Learned estimates of DFT results for possibly hypothetical materials (not simulated directly)

When Ba₂InF₇ [C2/c] is calculated with ML-DFT (r2SCAN), the static dielectric constant is 10.1.

We ran ML-hybrid DFT (HSE06) on CaScCF [C2/m] and found that its predicted band-gap energy is 1.38 eV.

When P63/mmc Ti3Al(0001) on P-3m1 Ba5Nb4O15(0001) is calculated with ML-r2SCAN+rVV10 with HSE06 band edges (remark: this method failed a lab check), the n-type Schottky barrier height is 0.41 eV.

We ran ML-DFT-PBEsol on YFeCo₃Se [P6/mmm] and found that its bulk resistivity at room temperature is 61 μΩ cm.

We ran ML-DFT (r2SCAN) on the interface between Nb₃Ga₂ and InAlP₂(110) and found that its interfacial energy per unit area (γ_int) is 0.73 J m⁻².

We ran ML-DFT (r2SCAN) on amorphous 87SiO₂·13Al₂O₃ (remark: a learned potential made the glass) and found that its ΔE_form is -2.93 eV/atom.

When K₂CdSnPSeS₂ [Cm] is calculated with ML-r2SCANh (remark: without LO-TO splitting), the highest Γ-point phonon frequency is 468 1/cm.

We ran ML-r2SCAN+rVV10 on LiAgAl₂Te₄ [Pm] and found that its bulk modulus B_0 is 36.0 GPa.

We ran ML-DFT (r2SCAN) on the FeZr/a-ZrO₂ interface (remark: a learned potential made the glass) and found that its unrelaxed work of adhesion is 3.70 J m⁻².

When Pd₁₃Co₂ [Fmmm] is calculated with ML-DFT (r2SCAN), the heat of formation is -0.01 eV/atom.

When the (11-3) surface of Cu₃(SeO₃)₂I₂ [C2/m] is calculated with ML-r2SCAN+rVV10, the ionization potential is 6.04 eV.

When Ba2SrZn9 [R-3m] is calculated with ML-hybrid DFT (HSE06), the predicted band-gap energy is 0.00 eV.